Surrogate-model predictions

{"compound": "HfO2", "space_group": "Pca21", "system": "Na on Hf's site next to O on Hf's site", "method": "ML-estimated HSE06", "pair binding energy (Na_Hf⁻³ + O_Hf⁻⁴ → (Na_Hf-O_Hf)⁻⁷, positive = bound) [eV]": -0.79}
{"compound": "4H-silicon carbide", "system": "Cl_i–C_i", "method": "ML-HSE06", "pair binding energy (EF = Ev + Eg/2, positive = bound) [eV]": 1.96}
{"compound": "diamond cubic silicon", "system": "Pt_Si–Ag_Si", "method": "ML-predicted HSE06", "pair binding energy (p-type limit, EF = Ev, positive = bound) [eV]": 1.25}